formula	space group	case	method	remark	result
ScZn2Si2	I4/mmm	-	ML-r²SCAN	-	phonon-limited resistivity at 300 K 19.2 μΩ cm
Hg2CdZnS4	C2/c	-	ML-r²SCAN	without LO-TO splitting	highest zone-center phonon frequency 317 cm-1
Lu2YScC3 (210) surface	P2221, No. 17	-	ML-RPBE	-	adsorption energy of S by RPBE -3.01 eV
junction between β-In0.25Al0.75GaO3 and β-Al1.5In0.25Ga0.25O3 grown on β-Al0.75In0.25GaO3(010)	-	-	an ML model of a dielectric-dependent hybrid+SOC	this method failed a lab check	hole barrier from the first layer into the second 0.22 eV
post-perovskite CaPtO3(110)/trigonal SiO2(01-11) stack	-	-	ML-r2SCAN+rVV10 with HSE06 band edges	-	valence offset (film less substrate) 2.31 eV
Sc2Ni8P	Amm2, No. 38	-	ML-r²SCAN	-	plasma frequency 2.93 eV
tetragonal Bi2OS2(001)/tetragonal Ba2ZrO4(001) junction	-	-	ML-r2SCAN+rVV10	this method failed a lab check	work of separation 0.58 J/m²
Ag8Rh7SbS16 (101) surface	Cm, No. 8	-	ML-r²SCAN	-	surface energy 0.64 J/m2
Zn3Sc4O9	R3m, No. 160	-	an ML model of a calculation of effective masses (r2SCAN on HSE06's structure, without spin-orbit coupling)	-	mean hole mass 2.62 mₑ
MgTiO3	R-3, No. 148	vacancy-mediated Mg self-diffusion, ion charge: 2, path: the easiest	ML-r2SCAN on a learned potential's paths	-	migration barrier 1.21 eV
Ca3Ga4O9	Cc, No. 9	-	ML-G0W0 with spin-orbit coupling	-	estimated band gap 5.47 eV
Sn	Fd-3m, No. 227	isolated Co solute atom	ML-r²SCAN	-	heat of solution from its element 2.06 eV
In12Sn3Sb	P4/mmm, No. 123	-	ML-r²SCAN	-	estimated band gap 0.00 eV
RbInAs (11-1) surface	P21/c, No. 14	-	ML-r²SCAN	-	surface energy 0.28 J/m2
amorphous Sm0.8Sn0.2O1.6 in contact with GaN	-	-	ML-r2SCAN with hybrid band edges	a learned potential made the glass; this method failed a lab check; 4f levels left out	electron barrier 0.60 eV
rhombohedral NiS(02-21)/cubic KCl(100) Schottky contact	-	-	ML-r2SCAN+rVV10 with HSE06 band edges	this method failed a lab check	electron barrier 3.91 eV
IrGa on GaSb(001)	-	-	ML-r²SCAN	-	interface energy 0.57 J/m²
Mg3Zr2Zn2Cr2O14	Cmmm, No. 65	-	ML-HSE06	-	estimated band gap 1.64 eV
a-Sn38Ge5Se57 (at.%)	-	-	ML-r2SCAN+rVV10	a learned potential made the glass	formation energy -0.28 eV/atom
fcc Pd(100)/α-GaGeTe(0001) Schottky contact	-	-	ML-r2SCAN+rVV10 with HSE06 band edges	this method failed a lab check	electron barrier 0.57 eV
Be2ZnN2	Cc, No. 9	-	ML-r²SCAN	-	mean linear thermal expansion at 300 K 7.0 ppm/K
crystalline Ti3ZrN4/amorphous HfO2 interface, with 7 interfacial O atoms per nm²	-	-	ML-r²SCAN	a learned potential made the glass	unrelaxed work of separation 4.63 J/m²
MgCN2	P63/mmc	S on N's site	ML-r2SCAN with HSE06 band edges	further charges may be stable	transition level above valence band (+1/0) 2.71 eV
Bi8Ga7MoTe4S12	P1	-	ML-HSE06	-	estimated band gap 1.14 eV